Surrogate-model predictions

formula, theory, remark, work of interfacial separation [J/m²]
C2/m NbAs2(10-1) on Fm-3m KCl(100), ML-r²SCAN+rVV10, this method failed a lab check: work of separation, 0.26
Cmcm YGe(111) on R-3m SrZrN2(10-14), ML-r²SCAN+rVV10, this method failed a lab check: work of separation, 1.15
Pnma ThSe2(001) on P43212 SiO2(100), ML-r²SCAN+rVV10, -, 2.26
Fm-3m Cu(111) on P63/mmc Al5C3N(0001), ML-r²SCAN+rVV10, this method failed a lab check: work of separation, 1.57